These calculated values have been blurred a little, so none is exact

According to approximate r2SCAN, the +2 state of diffusing Hf interstitials in rutile GeO2 (remark: At the lowest form or the saddle a carrier is only weakly bound, and spreads over much of the supercell) has a hopping barrier for long-range diffusion (within the (0 0 1) plane) of 2.83 eV. According to approximate HSE06, a complex of a missing F atom and interstitial H in fluorite CaF2 (remark: the atom fills the vacancy) has a binding energy (positive if they attract) (Fermi level at the conduction band's bottom) of -0.77 eV.